Neural-network predictions for known or invented materials (not first-principles results):

Calculations on Cs₂HPO₃ in Pnma, #62 with ML-DFT (r2SCAN) yield an electronic dielectric constant of 2.52. With ML-r2SCANh, we obtain for cubic perovskite silver tantalate an electronic dielectric constant of 5.51. Calculations on LiFeAl₄O₈ in F-43m, #216 with ML-hybrid DFT (HSE06) yield an electronic dielectric constant of 3.27. Calculations on PbCr₂MoO₈ in Cmmm, #65 with ML-hybrid DFT (HSE06) yield an electronic dielectric constant of 6.31. With ML-PBEsol+U, we obtain for NaGaCr2O4 in P21/m an electronic dielectric constant of 5.26. Calculations on BaNi₂BS₂O₁₂ in P2₁, #4 with ML-r2SCAN+U and HSE06 yield an electronic dielectric constant of 3.61. With ML-hybrid DFT (HSE06), we obtain for ZnSbCl₇ in Fddd, #70 an electronic dielectric constant of 2.98. Calculations on LiTaSeF₄ in P4/nmm, #129 with ML-r2SCANh yield an electronic dielectric constant of 2.83. With ML-hybrid DFT (HSE06), we obtain for Si₂SnS₆ in C2/m, #12 an electronic dielectric constant of 5.53. Calculations on Cs₂Na₂ThSe₄ in C2/m, #12 with ML-hybrid DFT (HSE06) yield an electronic dielectric constant of 4.25. With ML-DFT (r2SCAN), we obtain for Ba₄Li₄AsP₃Se₁₂ in P-1, #2 a clamped-ion permittivity ε∞ computed with the r2SCAN functional of 5.42. Calculations on Rb₂SrThO₄ in P2/m, #10 with ML-r2SCAN0 yield an electronic dielectric constant of 3.09. With ML-DFT (r2SCAN), we obtain for ordered MgTe₀.₃₇₅Se₀.₃₇₅S₀.₂₅ in Pm-3m, #221 an electronic dielectric constant of 6.58. With ML-r2SCAN and HSE06, we obtain for Li₂Ni₆O₇ in R-3m, #166 an electronic dielectric constant of 4.50. Calculations on AlNbO4 in I41md with ML-hybrid DFT (HSE06) yield an electronic dielectric constant of 4.46. Calculations on La₃HfBiO₈ in P1, #1 with ML-DFT (r2SCAN) yield an electronic dielectric constant of 4.36. With ML-r2SCANh, we obtain for Mg₁₅As₄N₆ in Pnc2, #30 an electronic dielectric constant of 7.26. With ML-hybrid DFT (HSE06), we obtain for ZnNiAl4O8 in R3m an electronic dielectric constant of 3.23. With ML-DFT (r2SCAN), we obtain for ordered SrTe₁.₅S₂.₅Pb₃ in P-1, #2 an electronic dielectric constant of 11.5. Calculations on SrZr(CO₃)₂ in R-3c, #167 with ML-HSE06, on the structure from r2SCAN+U yield an electronic dielectric constant of 2.96. Calculations on selenium monosulfide in P3₂21, #154 with ML-DFT (r2SCAN) yield a clamped-ion permittivity ε∞ computed with the r2SCAN functional of 6.61. With ML-r2SCAN and r2SCAN+rVV10, we obtain for ordered Mg₀.₆Hg₀.₄O in P-4m2, #115 an electronic dielectric constant of 4.75. With ML-r2SCAN and HSE06, we obtain for La₃BeCrS₇ in P6₃, #173 an electronic dielectric constant of 6.42. Calculations on NH4Bi(HPO3)2 in P63mc with ML-hybrid DFT (HSE06) yield an electronic dielectric constant of 2.92. Calculations on argentic fluoride in C2/c, #15 with ML-DFT (r2SCAN) yield an electronic dielectric constant of 4.77. Calculations on Li₃Cr₂(AsO₄)₃ in Ia-3d, #230 with ML-r2SCAN+U and HSE06 yield an electronic dielectric constant of 3.33. Calculations on BeSi₂Ge₂O₉ in Ccc2, #37 with ML-hybrid DFT (HSE06) yield an electronic dielectric constant of 2.87. With ML-DFT (r2SCAN), we obtain for Dy₃Sc₂Sb₁₀As₅Se₃₀ in P-1, #2 a clamped-ion permittivity ε∞ computed with the r2SCAN functional of 11.4. Calculations on RaSnOTe in Pnma, #62 with ML-r2SCAN and r2SCAN+rVV10 yield an electronic dielectric constant of 8.4. With ML-r2SCANh, we obtain for LuSi₃GeBi₃O₁₄ in Cc, #9 an electronic dielectric constant of 3.72. With ML-hybrid DFT (HSE06), we obtain for Cu8Ga7AsO16 in C2/m an electronic dielectric constant of 4.77. Calculations on InErSeS₂ in Cmc2₁, #36 with ML-hybrid DFT (HSE06) yield an electronic dielectric constant of 5.73.